# Approximate values from a learned model for known or invented materials

With ML-r²SCAN, we obtain for BeNaB₃O₆ in C222₁, #20 an electron polaron binding of 197 meV.
With ML-r²SCAN+rVV10 with HSE06 band edges, we obtain for a SrTiO₃ (100) (Pm3̄m)/XeF₂ (101) (I4/mmm) heterostructure a conduction offset (film less substrate) of 1.69 eV.
With ML-r²SCAN+rVV10, we obtain for the BaTiO₃ (110) (P4mm)/C (110) (Fd3̄m) interface a shortest distance across of 1.38 Å.
Calculations on Pb₄CaTe₅ in I4/mmm, #139 (at T = 300 K) with ML-r²SCAN+rVV10 yield a frequency below which heat is carried (50%) of 36.8 cm-1.
Calculations on Pt₂Sn₄AgLi₂ in P1̄, #2 with ML-r²SCAN yield a highest plasma frequency of 5.04 eV.
Calculations on RhNi₁₄V in P4/mmm, #123 with ML-r²SCAN yield a spin polarisation at Fermi level of -74 %.
Calculations on the Ru (101̄1) (P6₃/mmc)/Cu₃NbSe₄ (110) (P4̄3m) interface with ML-r²SCAN+rVV10 yield an interface dipole of 0.54 eV.
Calculations on SnLi₂Br₄ in Cmmm, #65 with ML-r²SCAN+rVV10 shifted to the HSE06 gap yield a birefringence at 589 nm of 0.063.
Calculations on Cs3Ge6O10Br in R3m with ML-r²SCAN yield a bulk over shear modulus of 1.93.
Calculations on InHf₂N in P6₃/mmc, #194 with ML-r²SCAN yield a volume of 16.8 Å³/atom.
Calculations on YGe₂Cd₃ in P6/mmm, #191 with ML-r²SCAN yield a resistivity times mean free path along best axis of 16.7 ×10⁻¹⁶ Ω m².
Calculations on USiF₆ in P1̄, #2 with ML-r²SCAN+rVV10 yield a magnetisation of 0.263 T.